Estimates, from a fitted model

For each compound: ML-estimated fundamental band gap [eV]; ML-estimated ε_0; ML-estimated thermal conductivity λ [W/(m K)]
Li3GdP2 is 1.3 21 3.1
MgZn2WO6 is 3.7 18 3.1
CsLiNiS2 is 1.6 9 1.4
BiP3(BeO4)3 is 4.7 9 2.8
HfSiTe4 is 0.79 18 1.1
Sr2ZnS2Cl2 is 3.5 11 1.3
Ba0.9Sr0.1VO2.9 is 0.8 47 8
Hf0.1Ti0.9Se2 is 0.08 67 3.0
Ag0.05K0.95B3P2S10 is 3.3 6.9 1.9
ordered MgS0.5Te0.5 is 3.6 7.4 4.6
MgLaBrO2 is 5.5 17 3.7
Ca2Ir3(SO3)4 is 2.9 7.4 4.4
Ge0.03Ti0.97NiW0.028O3 is 2.5 21 4.6
KTmZnTe3 is 1.7 12 1.0
BaTl2SnS4 (Ama2, No. 40) is 2.2 18 0.61
PbO0.3375Te0.1125Se0.35S0.2 is 0.67 110 0.59
YAsSe2O8 is 4.8 11 2.1
KRhS2 (R3m, No. 160) is 1.4 10 4.3
Bi2TeSe1.94S0.06 (R-3m) is 0.29 110 0.8
La0.83Y1.17O3 is 5.5 21 3.1
Y(CuS)3 is 1.7 14 1.3
Ba13Ag6Ge3Se2S20 is 2.3 12 0.60
Bi6N3O6Rh (Cmcm) is 0.9 52 1.5
K0.95Cs0.05Br (Fm-3m, No. 225) is 7.1 4.8 2.7